Estimates, from a fitted model

# ML-estimated highest Γ-point phonon frequency [cm-1]
germanium diphosphide: 427
Hf₀.₀₈Zr₀.₉₂C₀.₉₆: 548
N₆OOs₂Sr₆: 839
La2MgTi0.01Sn0.99O6: 679
CsLiO: 552
Co₀.₂₅Rh₀.₇₅: 235
Ba2CdAsN: 493
Cs2RhC2: 1856
Ba4Tl2P2H2SO2 (P21/c): 1274
AgNSr: 529
AlBa₃O: 186
Br₂ORu: 655
HgRhTe₂ (P2₁/c): 188
Cu₀.₉Tl₂.₁VS₄: 467
Ba₃In₂N₄: 536
RhS₃Sm: 360
As₂AuCu₃Sn: 222
Br₁₂Cd₃K₂Ru: 244
SmBaO3: 585
AlCuSe₇Y₃: 356
Cs₂KMnN₆S₆: 1427
K₀.₈Rb₀.₂MgH₃: 1239
AgClSe₂: 262
Li5SbO4: 715
CaO₆TiW: 918
K₁.₈Na₀.₂PtC₂: 1864
Sr₁.₉Ca₀.₁Ga₂O₅: 780
CsMnH2OF4: 2137
MnO₂Pd: 646
NaYbSe₁.₅S₀.₅: 230
C₂Hf₃Si: 647
cadmium monochloride: 232